Y2Co3 in Cmce, no. 64 by ML-r2SCAN → reflectivity (450 nm) 54.7 %
Co15SnMo7Ir7 in R3m, no. 160 by ML-r2SCAN → reflectivity (450 nm) 63.4 %
CaYTi4 in F-43m, no. 216 by ML-r2SCAN → reflectivity (450 nm) 54.3 %
Sc12Cr2Ir13Pd3 in P4/mmm, no. 123 by ML-r2SCAN → reflectivity (450 nm) 44.6 %
Al5CoCu10 in I4/mcm, no. 140 by ML-r2SCAN → reflectivity (450 nm) 55.5 %
TaNbSiC in P-6m2 by ML-r2SCAN → reflectivity (450 nm) 48.8 %
Mg4AlSi5Ir5 in P-4m2, no. 115 by ML-r2SCAN → reflectivity (450 nm) 44.4 %
La18Nb3SbRh3Au6C5 in Cm, no. 8 by ML-r2SCAN → reflectivity (450 nm) 44.7 %